| Formula | Space group | Case | Theory | Remark | Transition level ε(-/0) measured from the VBM [eV] |
|---|---|---|---|---|---|
| Rb3P6N11 | P4bm | P on N's site | ML-DD-RSH-CAM | further charges may be stable | 4.47 |